Rough figures, taken from calculations and perturbed at random

1. HfO2 (space group #29), complex of lanthanum on the hafnium site and magnesium on the hafnium site: approximate HSE06 transition level above valence band (0/-1) 0.77 eV
2. 4H-CSi (space group #186), complex of boron on the carbon site and a fluorine interstitial defect: approximate HSE06 transition level above valence band (0/-2) 2.82 eV
3. rock-salt MgO, complex of boron on the magnesium site and gallium on the magnesium site: approximate HSE06 transition level above valence band (+2/0) 5.18 eV
4. c-Si, complex of a substitutional sulfur impurity and a substitutional zinc impurity: approximate HSE06 (remark: at or just beyond a band edge in HSE06) transition level above valence band (0/-1) 0.87 eV
5. alpha-Al2O3, complex of nitrogen on the oxygen site and nitrogen on the oxygen site: approximate HSE06 transition level above valence band (-1/-2) 3.37 eV
6. alpha-quartz O2Si (space group #154), complex of tin on the silicon site and an oxygen monovacancy: approximate HSE06 (remark: the host may rearrange around Sn_Si–v_O(-2)) transition level above valence band (-1/-2) 7.08 eV
7. HfZrO4 (space group Pc), F on O's site next to Ti on Hf's site, an ordered alloy: approximate HSE06 transition level above valence band (+2/+1) 0.94 eV